KSrCaScTe4 (space group P-1) was studied in ML-DFT (r2SCAN), where its lattice contribution to the thermal conductivity at 300 K (directional average, single isotope per element, r2SCAN + BTE) equals 2.07 W m⁻¹ K⁻¹.